Predictions of a model fitted to DFT (not first-principles results).

When Nb2BN (P6_3/mmc) is calculated with ML-DFT (PBEsol), the estimated VBM–CBM gap is 0.00 eV.
We ran ML-DFT (r2SCAN) on Nb3Zr2Cu (P6_3/mmc) and found that its estimated VBM–CBM gap is 0.00 eV.